glassy 67La2O3–33Al2O3 (mol%)
functional: ML-r2SCAN+rVV10
remark: a learned potential made the glass
formation energy: -3.57 eV/atom

amorphous W69La14Si9Hf8 oxide
functional: ML-r2SCAN+rVV10
remark: a learned potential made the glass
formation energy: -2.58 eV/atom

glassy 77.3SnO2–13.6In2O3–9.1ZnO (mol%)
functional: ML-r2SCAN+rVV10
remark: a learned potential made the glass
formation energy: -1.74 eV/atom

glassy Si0.68Mg0.26B0.06O0.13N1.053
functional: ML-r2SCAN+rVV10
remark: a learned potential made the glass
formation energy: -1.31 eV/atom

amorphous Si73H27 at 2.053 g/cm³
functional: ML-r2SCAN+rVV10
remark: a learned potential made the glass
formation energy: 0.22 eV/atom

glassy 27.4In2O3–28TiO2–22.9SnO2–21.7WO3 (mol%)
functional: ML-r2SCAN+rVV10
remark: a learned potential made the glass
formation energy: -2.23 eV/atom

non-crystalline Fe86B10Ta4
functional: ML-r2SCAN
remark: a learned potential made the glass
formation energy: 0.09 eV/atom

amorphous Bi37Ta29Fe21Al13 oxide
functional: ML-r2SCAN+rVV10
remark: a learned potential made the glass
formation energy: -2.34 eV/atom